Properties predicted by machine learning for real and hypothetical materials (not calculations).

ML-DFT-r2SCAN run on Mg2SeS [Pmmn] (remark: without LO-TO splitting) finished: highest optical phonon frequency at Γ = 336 cm⁻¹
ML-r²SCANh run on Ge2O6Sn [P42/mnm] (remark: without LO-TO splitting) finished: highest optical phonon frequency at Γ = 836 cm⁻¹
ML-r²SCANh run on ZnAsP [Pna21] (remark: without LO-TO splitting) finished: highest optical phonon frequency at Γ = 417 cm⁻¹
ML-r²SCAN+rVV10 run on Cd2Mg3Se5 [I-4m2] (remark: without LO-TO splitting) finished: highest optical phonon frequency at Γ = 319 cm⁻¹
ML-r²SCANh run on MgO7Zr3 [Cmmm] (remark: without LO-TO splitting) finished: highest optical phonon frequency at Γ = 787 cm⁻¹
ML-r²SCANh run on α-CK2O3 (remark: without LO-TO splitting) finished: highest optical phonon frequency at Γ = 1465 cm⁻¹
ML-DFT-r2SCAN run on MgO5Pb2 [Cmcm] (remark: without LO-TO splitting) finished: highest optical phonon frequency at Γ = 643 cm⁻¹
ML-r²SCAN+rVV10 run on Se8Sn2UZr [P2/m] (remark: without LO-TO splitting) finished: highest optical phonon frequency at Γ = 236 cm⁻¹
ML-r²SCAN+U run on RbBaF3 [P63/mmc] (remark: without LO-TO splitting) finished: highest optical phonon frequency at Γ = 361 cm⁻¹
ML-r²SCAN0 run on O2Zn [I4/mmm] (remark: without LO-TO splitting) finished: highest optical phonon frequency at Γ = 1012 cm⁻¹
ML-DFT-r2SCAN run on Cr5GaSe8 [C2/m] (remark: without LO-TO splitting) finished: highest optical phonon frequency at Γ = 291 cm⁻¹
ML-DFT-r2SCAN run on Ag4S4Si [P6522] (remark: without LO-TO splitting) finished: highest optical phonon frequency at Γ = 527 cm⁻¹
ML-DFT-r2SCAN run on Ca7O32RaW8 [P-4] (remark: without LO-TO splitting) finished: highest optical phonon frequency at Γ = 944 cm⁻¹
ML-DFT-HSE06 run on Ba3O9Tm4 [R32] (remark: without LO-TO splitting) finished: highest optical phonon frequency at Γ = 707 cm⁻¹
ML-r²SCAN+U run on BiMn2O5 [Pbam] (remark: without LO-TO splitting) finished: highest optical phonon frequency at Γ = 687 cm⁻¹
ML-r²SCAN+rVV10 run on CdCu2P2Se2Sn [Fmm2] (remark: without LO-TO splitting) finished: highest optical phonon frequency at Γ = 356 cm⁻¹
ML-r²SCAN+U run on Zn2C2N3H3F5 [C2/c] (remark: without LO-TO splitting) finished: highest optical phonon frequency at Γ = 3580 cm⁻¹
ML-r²SCAN+U run on Ba6CaNiO8 [P4/mmm] (remark: without LO-TO splitting) finished: highest optical phonon frequency at Γ = 489 cm⁻¹
ML-r²SCAN+U run on Co2GaO10P3 [P21/m] (remark: without LO-TO splitting) finished: highest optical phonon frequency at Γ = 1221 cm⁻¹
ML-DFT-r2SCAN run on As3BFe4HfTi [P312] (remark: without LO-TO splitting) finished: highest optical phonon frequency at Γ = 561 cm⁻¹
ML-DFT-r2SCAN run on C6H6CuIN2O [P21/c] (remark: without LO-TO splitting) finished: highest optical phonon frequency at Γ = 3315 cm⁻¹
ML-DFT-HSE06 run on O6V2W [P321] (remark: without LO-TO splitting) finished: highest optical phonon frequency at Γ = 836 cm⁻¹
ML-DFT-r2SCAN run on Be3O6Ru [P21/c] (remark: without LO-TO splitting) finished: highest optical phonon frequency at Γ = 937 cm⁻¹
ML-DFT-r2SCAN run on Be2GeN2O [C2] (remark: without LO-TO splitting) finished: highest optical phonon frequency at Γ = 894 cm⁻¹